Predictions of a model fitted to DFT for known or invented materials (not first-principles results).

Calculations on Sc2TiPdCu2Al3 [No. 38] with ML-r2SCAN yield a cohesive energy of 4.47 eV/atom.

Calculations on Cr5ZrIr6 [No. 71] with ML-r2SCAN yield a total density of states (TDOS) at E_F of 0.81 per eV per atom.

Calculations on Ca2LaIn9 [No. 85] with ML-r2SCAN yield a ρ_0λ along the best axis of 13.6 ×10⁻¹⁶ Ω m².

With ML-r2SCAN, we obtain for ordered Ba1.75Ca0.25NbN3 [No. 15] (at a temperature of 300 K) a median heat-carrier speed of 2.12 km/s.

Calculations on Mn5SnP2 [No. 123] with ML-r2SCAN yield a perceptual lightness L* of 76.4.

Calculations on Sr2La(CO3)3F [No. 11] with ML-r2SCAN yield a largest gap in the phonon spectrum of 294 1/cm.

With ML-r2SCAN+rVV10, we obtain for non-crystalline Sn0.74Ga0.14In0.12O1.87 (remark: a learned potential made the glass) a mean coordination of the cations of 5.73.

With ML-r2SCAN, we obtain for TlGdMo2O8 [No. 126] (at a temperature of 300 K) a median phonon scattering time for heat-carrying modes of 1.49 ps.

With ML-r2SCAN, we obtain for Al6In3Ga5Mo2Ir [No. 123] an estimated SOC-corrected band gap of 0.00 eV.

Calculations on CoB2Ru3O12 [No. 14] with ML-r2SCAN yield a shear sound velocity of 4.64 km/s.

Calculations on Ba2Pd6Si [No. 12] with ML-r2SCAN yield a modulus of elasticity in tension of 72 GPa.

Calculations on RbBaRhF6 [No. 216] with ML-r2SCAN yield an estimated E_g^dir of 2.67 eV.

With ML-r2SCAN+rVV10, we obtain for a film of cubic YSb (100) on monoclinic ScAl3N4 (010) [wurtzite (11-20)] a shortest nearest-neighbour distance across the interface of 2.27 Å.

With ML-r2SCAN, we obtain for Ca2Ti3Al10Pd9 [No. 140] a density ρ of 5.98 g cm⁻³.

With ML-r2SCAN+rVV10, we obtain for Cs2Lu2TiSe6 [No. 12] a mean atomic volume of 31.1 A^3/atom.

Calculations on the interface of Al0.9375Ga0.0625P0.75Sb0.25 with Si1−xGex (x = 0.75), coherently strained to (001)-oriented Si0.75Ge0.25 with ML-HSE06 with spin–orbit coupling yield an estimated band gap E_g of Si0.25Ge0.75 of 0.75 eV.

Calculations on Sr2SnSe3 [No. 164] with ML-r2SCAN+rVV10 yield a T_D derived from the average phonon frequency of 208 K.

Calculations on silicon substituting for aluminum in AgCd2AlS4 [No. 121] with ML-r2SCAN with HSE06 band edges (remark: further charges may be stable) yield a (+/0) thermodynamic transition level below the conduction band edge of 0.01 eV.

Calculations on Rb2NiF4 [No. 1] (at a temperature of 300 K) with ML-r2SCAN+U yield a lattice thermal diffusivity (D_lat) of 0.59 mm²/s.

With ML-r2SCAN, we obtain for Y3V2PO12 [P-1] an integrated intensity of the strongest infrared absorption band of 2321 km/mol.

With ML-r2SCAN, we obtain for MgZnPtO4 [No. 74] (at a temperature of 300 K) a median heat-carrier speed of 3.03 km/s.

Calculations on a film of tetragonal Sr2TiO4 (001) on cubic Gd2O3 (110) with ML-r2SCAN+rVV10 yield a dipole-induced potential shift at the interface of -0.59 eV.

With ML-r2SCAN+rVV10, we obtain for Pr12Ga4RuN2O5 [No. 14] a volume-specific absorption cross-section σ_abs/V of a small sphere in H₂O (400–700 nm) of 19.9 μm²/μm³.

With ML-r2SCAN+U, we obtain for Sr2CoScO5 [No. 146] an energy distance to the next-lowest conduction band with the same spin orientation of 0.04 eV.

With ML-r2SCAN+rVV10, we obtain for K5AuBi2 [No. 194] an estimated band gap volume deformation potential of -2.30 eV.

With ML-r2SCAN, we obtain for KHf2Cu2Se2 [No. 47] a universal anisotropy factor A_U of 1.86.

With ML-r2SCAN, we obtain for BaZnTi2O6 [No. 26] a longitudinal g_max of 119 mV m/N.

With ML-r2SCAN, against HSE06's band edges, we obtain for zirconium substituting for copper in Cu2ZnGeTeS3 [No. 8] an ionisation energy of the defect's deepest level with respect to the closer band edge of 0.463 eV.

Calculations on Sm2AlTe [Cmcm] with ML-r2SCAN yield a total density of states (TDOS) at E_F of 0.517 per eV per atom.

Calculations on FeGa3(AcO3)4 [No. 155] with ML-r2SCAN yield a refr. index of 2.21.

Calculations on TiNi3Zn2 [No. 123] with ML-r2SCAN yield a total density of states (TDOS) at E_F of 0.535 per eV per atom.

With ML-r2SCAN, we obtain for Sr11Al18Zn5Cu4Pt2 [P3m1] a DOS at E_F of 0.340 per eV per atom.